| formula | space group | theory | optical reflectivity R at 550 nm [%] |
|---|---|---|---|
| Ca$_{3}$AlSn$_{4}$Sb$_{2}$Pt | Immm | ML-r2SCAN+rVV10 | 54 |
| Au$_{16}$Al$_{3}$ScBa$_{2}$ | Amm2 | ML-r²SCAN | 62 |
| Au$_{3}$Zn$_{17}$Nb$_{14}$ | Pbam | ML-r²SCAN | 55 |
| Ta$_{2}$Tl$_{5}$Si$_{5}$Rh$_{12}$ | Cmmm | ML-r²SCAN | 51 |
| Co$_{8}$ScY$_{3}$Sb$_{12}$ | C2/m | ML-r²SCAN | 47 |
| Ba$_{2}$AsRh$_{4}$Sb$_{3}$ | P$\bar{4}$m2 | ML-r²SCAN | 44 |
| LaSc5Sn3 | P63/mcm | ML-r²SCAN | 46 |
| Ni$_{4}$PdSc | Cmmm | ML-r²SCAN | 61 |
| Zn$_{4}$Mg$_{3}$Ca$_{2}$ | Cmce | ML-r²SCAN | 76 |
| LaPd2Sn | Fm-3m | ML-r²SCAN | 45 |
| Ca4InMg3 | Pmm2 | ML-r²SCAN | 66 |
| IrGa$_{2}$Sr | Pnma | ML-r²SCAN | 48 |
| Al$_{3}$InY$_{3}$ | C2/m | ML-r²SCAN | 47 |
| PrScSb | I4/mmm | ML-r²SCAN | 36 |
| ZrSc$_{5}$As$_{6}$ | C2/m | ML-r²SCAN | 42 |
| PdSc$_{3}$Y | P4/nbm | ML-r²SCAN | 51 |